Within ML-r2SCAN+rVV10, Cs6Ag3SnTa2Te12 in C222, orthorhombic is found to have a bulk modulus K of 16 GPa.
Within ML-HSE06 with spin–orbit coupling, In0.0625Ga0.9375As/In0.125Ga0.875As on In0.125Ga0.875As(001) (remark: this method failed a lab check) is found to have a CBM of In0.125Ga0.875As relative to In0.0625Ga0.9375As of -0.1 eV.
Within ML-r²SCAN, amorphous Fe71Ta18B11 (remark: a learned potential made the glass; the modulus is about 15% above a fully relaxed glass's) is found to have a Young's modulus of elasticity of 158 GPa.
IrCuZn3 in C2/m, monoclinic was studied in ML-r²SCAN, where its modulus of rigidity equals 53 GPa.
Within ML-r²SCAN, a neutral vacancy on the Se sublattice (VSe) in YSe in Fm-3m, cubic (Se-rich growth conditions) is found to have a ΔEf of 4.2 eV.
a MnCo2Ni6P6O24(01-1) slab in P-1, triclinic (from the bulk band edges) was studied in ML-r2SCAN+U, where its ionisation energy equals 6.8 eV.
CaHf2N2 in C2/m was studied in ML-r²SCAN, where its modulus of rigidity equals 84 GPa.
A F-for-Te substitution (FTe) in CdTe in F-43m, cubic was studied in ML-r2SCAN with HSE06 band edges (remark: further charges may be stable), where its charge-state transition level (1+/0) referenced to the VBM equals 1.4 eV.
Within ML-r2SCAN+rVV10 with HSE06 band edges, BiOBr monolayer on a Sb(01-12) electrode (remark: this method failed a lab check) is found to have an Ec − EF at the interface of -0.3 eV.
Within ML-r²SCAN, Sr14Zr8AlGe21Pt34 in P2, monoclinic is found to have a Drude plasma energy ħΩ_p of 2.1 eV.
cubic ScS(100) deposited on D022 NbGa3(001) was studied in ML-r2SCAN+rVV10 (remark: this method failed a lab check), where its separation work equals 1.6 J/m2.
Within ML-r²SCAN, V3MnGa2C2 in P63/mmc, hexagonal is found to have a modulus of rigidity of 117 GPa.
Within ML-HSE06, a-Si36Ge11Se53 (remark: a learned potential made the glass) is found to have a predicted electronic band gap ignoring tail states of 2.4 eV.
A neutral vacancy on the Cu sublattice (VCu) in CaCu2S2 in Pnma, orthorhombic (Cu-rich growth conditions) was studied in ML-r2SCAN+rVV10, where its ΔEf equals -0.1 eV.
Within ML-GW (G₀W₀@r2SCAN), Fe3Ga5O12 in Ia-3d, cubic is found to have a predicted band-gap energy of 3.4 eV.
Within ML-r2SCAN+rVV10, amorphous Si24B11La7.2O23.1N34.7 (remark: a learned potential made the glass) is found to have a formation energy per atom (E_form) of -1.9 eV per atom.
Within ML-r²SCAN, HfTi6Sn in Amm2, orthorhombic is found to have a resistivity ρ at 300 K of 125 μΩ cm.
Mg3ZrPt2 in Pmc21 was studied in ML-PBEsol with spin–orbit coupling, where its resistivity ρ at 300 K equals 40 μΩ cm.
amorphous Al65Ba35 oxide was studied in ML-r²SCAN (remark: a learned potential made the glass), where its static relative permittivity equals 11.
cubic Na2Se(110) grown on cubic SrF2(110) was studied in ML-r2SCAN+rVV10 with HSE06 band edges, where its VBM of Na2Se relative to SrF2 equals 4.7 eV.
CaHf2O2(PO4)2 in C2, monoclinic was studied in ML-r2SCAN+U, where its modulus of rigidity equals 55 GPa.
scheelite-type SrZnF4(101) deposited on monoclinic LaNbO4(22-1) was studied in ML-r2SCAN+rVV10 (remark: this method failed a lab check), where its separation work equals 1.5 J/m2.
a KNaB8C2N6(113) slab in Pmm2, orthorhombic was studied in ML-r²SCAN, where its ionisation energy equals 3.3 eV.
amorphous Si38Co40H14N8 at 2.603 g/cm³ was studied in ML-r²SCAN (remark: a learned potential made the glass), where its static relative permittivity equals 16.
α-In2Se3 monolayer (tetrahedral In down) on an In(101) electrode was studied in ML-r2SCAN+rVV10, where its unrelaxed work of adhesion equals 0.3 J/m2.
a-Sb37Si20Zn4Se39 was studied in ML-r2SCAN+rVV10 (remark: a learned potential made the glass), where its dens. equals 4.6 g/cm^3.
Within ML-r²SCAN, Zr6Sn2N in I4/mmm, tetragonal is found to have a formation energy per atom of -0.8 eV per atom.
Within ML-r2SCAN+rVV10 with HSE06 band edges, a N-for-Te substitution (NTe) in Ga2Te5 in I4/m, tetragonal (remark: further charges may be stable) is found to have a charge-state transition level (0/1−) referenced to the VBM of 0.0 eV.
Within an ML model of a dielectric-dependent hybrid with spin–orbit coupling, PbZrxTi1−xO3 (x = 0.75)/PbSnO3 (substrate: BiScO3(001)) (remark: this method failed a lab check) is found to have a CBM of PbSnO3 relative to PbZr0.75Ti0.25O3 of -0.5 eV.
a Sr4Zr3TiO12(001) slab in I4mm, tetragonal was studied in ML-r2SCAN+rVV10, where its ionisation energy equals 4.8 eV.
Within ML-r2SCAN+U, MnN2F4 in C2/m, monoclinic is found to have a formation energy per atom of -1.7 eV per atom.
a NdPtGa3(310) slab in Cmmm, orthorhombic was studied in ML-r²SCAN, where its work function Φ equals 3.9 eV.